# Estimates from a network trained on simulations for real and hypothetical materials (not first-principles results)

| crystal | symmetry | system | method | remark | result |
|---|---|---|---|---|---|
| trigonal BaScGaSiH4 | P3m1, No. 156 | B dopant on a Si site | ML-r²SCAN with HSE06 band edges | further charges may be stable | charge-state transition level (0/1−) referenced to the VBM 0.26 eV |
| amorphous Si14Ge22Te50S14 | - | - | ML-r²SCAN | a learned potential made the glass | static dielectric constant 15.6 |
| SrPb3O4 | P-62c | Sr migration by the vacancy mechanism, charge: 3, path: the easiest | ML-r²SCAN on a learned potential's paths | - | diffusion barrier 1.52 eV |
| trigonal Ti3CdN(01-11) surface | P-3m1, No. 164 | - | ML-r²SCAN | - | surface energy γ 1.87 J/m^2 |